LiDyO2 (P21/c)
functional: ML-r2SCAN
remark: without LO-TO splitting
maximum zone-center phonon frequency (no LO-TO splitting): 640 cm-1

amorphous Zr67Sc21Hf12 oxynitride with 5% N
functional: ML-r²SCAN with HSE06's shift
remark: a learned potential made the glass; this method failed a lab check
predicted optical gap E_opt from Tauc extrapolation: 4.34 eV